Formula & Functional & Remark & W_sep [J/m^2] \\
\hline
Im-3m Na(110) on Fm-3m SrF2(110) & ML-r2SCAN+rVV10 & this method failed a lab check & 0.4 \\
VN(100)/Cu2ZnSnS4(100) & ML-r2SCAN+rVV10 & this method failed a lab check & 0.8 \\
ThCl4(001)/CoAl2O4(111) & ML-r2SCAN+rVV10 & this method failed a lab check & 0.9 \\
HfB12(111)/Cu2ZnGeTe4(001) & ML-r2SCAN+rVV10 & this method failed a lab check & 1.7 \\
TiS2(0001)/NbAs(001) & ML-r2SCAN+rVV10 & this method failed a lab check & 2.7 \\
GaP(100)/ZrS3(001) & ML-r2SCAN+rVV10 & this method failed a lab check & 0.4 \\
CoGa3(001)/NiPS3(001) & ML-r2SCAN+rVV10 & this method failed a lab check & 0.8 \\
SrNb4O6(001)/Sb2Se3(100) & ML-r2SCAN+rVV10 & this method failed a lab check & 0.8 \\
YCo5(0001)/Bi2Al4O9(010), fit 2 & ML-r2SCAN+rVV10 & this method failed a lab check & 1.8 \\
InF3(01-12)/CaMgC2O6(10-14) & ML-r2SCAN+rVV10 & this method failed a lab check & 1.0 \\
hexagonal NbN(10-10)/MgF2(110) & ML-r2SCAN+rVV10 & this method failed a lab check & 0.5 \\
TiIr3(110)/rhombohedral GeTe(11-20) & ML-r2SCAN+rVV10 & this method failed a lab check & 3.3 \\
F-43m GaP(110) on P4mm BaTiO3(100) & ML-r2SCAN+rVV10 & this method failed a lab check & 0.7 \\
InN(10-10)/PtS(101) & ML-r2SCAN+rVV10 & this method failed a lab check & 1.5 \\
CdCl2(0001)/monoclinic Al2O3(100) & ML-r2SCAN+rVV10 & this method failed a lab check & 0.2 \\
I4/mmm Sr2TiO4(001) on Fm-3m NaCl(100) & ML-r2SCAN+rVV10 & this method failed a lab check & 0.6 \\
Ba4As2O(001)/Pb2ZrTiO6(110) [perovskite (100)] & ML-r2SCAN+rVV10 & this method failed a lab check & 1.5 \\
V2GaC(0001)/CuGaS2(101) & ML-r2SCAN+rVV10 & this method failed a lab check & 2.9 \\
NaBr(100)/MgS(100) & ML-r2SCAN+rVV10 & this method failed a lab check & 0.3 \\
CaZrO3(010)/MgAl2O4(100) & ML-r2SCAN+rVV10 & this method failed a lab check & 2.6 \\
K(100)/BiGaO3(001), fit 3 & ML-r2SCAN+rVV10 & this method failed a lab check & 1.0 \\
HoHg(110)/RbSmO2(10-14) & ML-r2SCAN+rVV10 & this method failed a lab check & 1.2 \\
Ru(10-10)/Bi2Te3(0001) & ML-r2SCAN+rVV10 & this method failed a lab check & 2.2 \\
HgCdTe2(001) [zincblende (100)]/MgGeN2(010) & ML-r2SCAN+rVV10 & this method failed a lab check & 0.6 \\